Estimates for ideal, clean interfaces

estimated r²SCAN+rVV10 gives TiAl (101)/β-gallia-structured Ga2O3 (100) (remark: this method failed a lab check: a work of adhesion's change between two substrates) a work of separation of 1.3 J/m².
estimated r²SCAN+rVV10 gives cubic TaN (100) deposited on NbRu (101) a work of separation of 4.1 J/m².
estimated r²SCAN+rVV10 predicts that P63/mmc AuSn(0001) on Pnnm NiSb2(010) has a work of separation of 1.5 J/m².
estimated r²SCAN+rVV10 predicts that HfN (100) deposited on Rh (100) has a work of separation of 4 J/m².
estimated r²SCAN+rVV10 gives AlPO4 (0001) deposited on ilmenite-type CaSnO3 (0001) a work of separation of 1.9 J/m².
estimated r²SCAN+rVV10 gives SrSn (111) deposited on YOF (01-12) (remark: this method failed a lab check: work of separation) a work of separation of 0.6 J/m².
estimated r²SCAN+rVV10 gives Fdd2 Au2O3(110) on Fd-3m Co3O4(100) a work of separation of 2.7 J/m².
estimated r²SCAN+rVV10 predicts that Al(111) on Pb-ended PbTiO3(100) (tetragonal perovskite structure) (remark: this method failed a lab check: a work of adhesion's change between two substrates) has a work of separation of 0.7 J/m².
estimated r²SCAN+rVV10 predicts that WSi2 (001) deposited on CaO2 (001) (remark: this method failed a lab check: work of separation) has a work of separation of 5 J/m².
estimated r²SCAN+rVV10 predicts that cubic TaN (100) deposited on NbB (001) has a work of separation of 3.8 J/m².
estimated r²SCAN+rVV10 predicts that Re (0001) deposited on Te2O5 (100) (remark: this method failed a lab check: work of separation) has a work of separation of 3.2 J/m².
estimated r²SCAN+rVV10 predicts that Cmcm FeAl6(001) on P-4m2 AlInAs2(100) [zincblende (110)] (remark: this method failed a lab check: work of separation) has a work of separation of 1.3 J/m².
estimated r²SCAN+rVV10 gives Fm-3m CoSi2(111) on P3121 GeO2(10-10) (remark: this method failed a lab check: work of separation) a work of separation of 2.4 J/m².
estimated r²SCAN+rVV10 gives Fm-3m TbAs(100) on Pnma SrZrO3(010) (remark: this method failed a lab check: work of separation) a work of separation of 1.6 J/m².
estimated r²SCAN+rVV10 gives hexagonal YSi2 (11-20) deposited on W5Si3 (100) a work of separation of 2.2 J/m².
estimated r²SCAN+rVV10 gives LuS (100) deposited on CaGe2O5 (010) (remark: this method failed a lab check: work of separation) a work of separation of 1.2 J/m².
estimated r²SCAN+rVV10 predicts that Pnma Ni2Ge(100) on Fm-3m Cs2ZrCl6(100) (remark: this method failed a lab check: work of separation) has a work of separation of 0.4 J/m².
estimated r²SCAN+rVV10 predicts that CoGa3 (111) deposited on Ga4GeO8 (20-1) (remark: this method failed a lab check: work of separation) has a work of separation of 0.9 J/m².
estimated r²SCAN+rVV10 predicts that P-3m1 La2O3(01-11) on R-3m NaInSe2(01-12) has a work of separation of 0.8 J/m².
estimated r²SCAN+rVV10 gives CoPt (101) deposited on SrMg2As2 (10-11) (remark: this method failed a lab check: work of separation) a work of separation of 1.4 J/m².
estimated r²SCAN+rVV10 predicts that F-43m ZrCoBi(100) on P4/nmm NdOCl(001) has a work of separation of 0.6 J/m².
estimated r²SCAN+rVV10 predicts that Fm-3m Ir2P(111) on Immm K2PtS2(011) (remark: this method failed a lab check: work of separation) has a work of separation of 1.1 J/m².
estimated r²SCAN+rVV10 predicts that Bi2Ir2O7 (111) deposited on BaTiF6 (11-20) (remark: this method failed a lab check: work of separation) has a work of separation of 0.9 J/m².
estimated r²SCAN+rVV10 predicts that P6/mmm NbAu2(10-11) on I4/mmm Pa(110) has a work of separation of 3.7 J/m².
estimated r²SCAN+rVV10 predicts that Co2MnSn (111) deposited on YH2 (111) has a work of separation of 2.7 J/m².
estimated r²SCAN+rVV10 gives Co2FeAl (110) deposited on Y2Ti2O7 (110) (remark: this method failed a lab check: work of separation) a work of separation of 1.1 J/m².
estimated r²SCAN+rVV10 predicts that I4/mcm Ta2Si(112) on F-43m ZnTe(111)B (remark: this method failed a lab check: work of separation) has a work of separation of 1.7 J/m².
estimated r²SCAN+rVV10 gives Hf2Si (101) deposited on NaTlO2 (10-14) (remark: this method failed a lab check: work of separation) a work of separation of 3.4 J/m².
estimated r²SCAN+rVV10 gives LiGa (110) deposited on Pd3B (001) a work of separation of 2.6 J/m².
estimated r²SCAN+rVV10 gives Ni (100) deposited on WO3 (001) (remark: this method failed a lab check: work of separation) a work of separation of 1.2 J/m².
estimated r²SCAN+rVV10 gives LaSn3 (110) deposited on Ru (10-11) a work of separation of 3.3 J/m².
estimated r²SCAN+rVV10 predicts that CuAu (101) deposited on AgScO2 (01-12) (remark: this method failed a lab check: work of separation) has a work of separation of 1.1 J/m².